Surrogate-model predictions

Compound & Space group & Case & Method & Remark & Result \\
\hline
wurtzite GaN & P63mc & substitutional C on the Ga site and the Ga_i defect on neighbouring sites & surrogate HSE06 & shallow levels aren't counted & position of the +4/+2 level above the VBM 0.95 eV \\
monoclinic HfO2 & P21/c & substitutional Lu on the Hf site adjacent to substitutional P on the O site & ML-HSE06 & shallow levels aren't counted & E(+6/+4) − E_VBM 1.36 eV \\
β-SiC & - & Al in place of one C atom next to Be in place of one Si atom & surrogate HSE06 & shallow levels aren't counted & ε(+1/0) − E_V 0.74 eV \\
m-ZrO2 & - & first-neighbour pair formed by the Li-on-Zr substitution and a single O vacancy & ML-HSE06 & shallow levels aren't counted & thermodynamic charge transition level (+1/-1) from the valence band 1.36 eV \\